One useful number: Li₂La₄Se₄NiO₂₀ has an ML-estimated volume per atom V₀ of 13.3 Å³.
The ML-estimated work function of H₂₀Sn₃N₅Br₉C₄ is 5.09 electron volts.